# Predictions of a model fitted to DFT for possibly hypothetical materials (not simulated directly)

Crystal  Symmetry  Method  Elastic constant C11 [GPa]
LaNi2ScV2  #164  ML-r²SCAN  163